# Neural-network predictions for possibly hypothetical materials

[ML-DFT-r2SCAN] Rh4Y13 (C2/m): formation energy per atom = -0.47 eV/atom
[ML-HSE06 + spin-orbit coupling] MgSTe (43.75% Te)/CdMgSe (87.5% Cd) heterostructure grown on Zn0.6875Cd0.3125Se(001) (remark: this method failed a lab check): hole barrier from MgS0.5625Te0.4375 into Cd0.875Mg0.125Se = 0.13 eV
[ML-DFT-HSE06] Ge26S74 glass (at.%) (remark: a learned potential made the glass): estimated energy gap excluding band tails = 3.18 eV
[ML-DFT-r2SCAN] niobium in hexagonal close-packed cobalt at 600 K: free energy of grain boundary segregation = -0.49 eV
[ML-r2SCAN+rVV10] Fe(100)/Bi2OS2(001) (remark: this method failed a lab check): work per unit area to separate the interface into two free surfaces = 2.05 J/m²
[ML-DFT-HSE06] Cs6AgCl5 (C2/m): estimated E_g = 3.68 eV
[ML-HSE06 + spin-orbit coupling] InAlN (31.25% In)/AlGaN (6.25% Al) heterostructure grown on GaN(0001) (remark: this method failed a lab check): hole barrier from In0.3125Al0.6875N into Al0.0625Ga0.9375N = 0.05 eV
[ML-DFT-r2SCAN] rhombohedral lanthanum gallium nitride (LaGaN) (#166): bulk elastic modulus = 97 GPa